Learned estimates of DFT results for materials that may not exist (not simulated directly).

According to ML-r²SCAN+U shifted to the HSE06 gap, MgInMoO4 (Imma) has a coefficient of direct absorption for 589 nm light of 0.1 per μm.
At the ML-DFT (PBEsol) level, YVSi (#129) shows a net spin moment of 0.138 μB/atom.
At the ML-r²SCAN+rVV10 level, KTlHfCl6 (#149) shows a calculated density of 3.63 g/cm^3.
At the ML-r²SCAN shifted to the HSE06 gap level, Ho2ZrS5 (#62) (remark: 4f levels left out) shows a predicted absorption onset relative to the band gap of 0.522 eV.
At the ML-r2SCAN meta-GGA level, Ti6Mn5Pt (#71) shows a spin polarization of the density of states at the Fermi level of -63 %.
At the ML-r2SCAN meta-GGA level, RbNH2MoO3 (P21/c) shows an elastic constant C44 of 12.6 GPa.
According to ML-r²SCAN+U shifted to the HSE06 gap, RbNdF4 (#127) has an ideal solar cell efficiency for a 0.5 μm thick absorber with direct absorption only of 0.0 %.
According to ML-r2SCAN meta-GGA, YAg4Si2 (#65) has a ħω of the lowest plasmon of 12.4 eV.
According to ML-r²SCAN+rVV10, I4/mcm Mo5Si3(100) on Fm-3m ThN(100) has a contact potential difference V_CPD of 1.86 eV.
At the ML-r2SCAN meta-GGA level, Sr3NbN3 (#63) (at T = 300 K) shows a wavenumber below which vibrational modes carry 50% of the heat current of 50.9 cm^-1.
According to ML-r2SCAN meta-GGA, MgCu4Mn3 (#166) has a reflectivity (633 nm) of 58.0 %.
At the ML-r²SCAN+rVV10 level, Ni(111) on top of TaB(111) (remark: this method failed a lab check) shows a W_ad (capped at 2γ_metal) of 4.73 J/m².
According to ML-r²SCAN+rVV10, Pt3Sn(111) on MoN(10−11) (δ-MoN structure) has an interface spacing of 2.07 Å.
According to ML-r²SCAN+U, KMn3O6 (#63) (at T = 300 K) has a ρc_v of 2.26 MJ/(m³ K).
At the ML-r2SCAN meta-GGA level, MnZn2Cu (#139) shows an interband contribution to ε_2 at 0.75 eV of 37.0.
According to ML-r²SCAN+U and HSE06, Be2O2F3 (#9) has an infrared intensity sum of 3260 km/mol.